Within ML-r²SCAN+rVV10, a film of cubic LiZn(111) on scheelite-type HfGeO₄(112), lattice match 4 (remark: this method failed a lab check) is found to have a work of separation per unit area of 2.14 J/m^2. a film of hexagonal CaAgP(101̄0) on orthorhombic FeB(210) was studied in ML-r²SCAN+rVV10 (remark: this method failed a lab check), where its work of separation per unit area equals 2.23 J/m^2.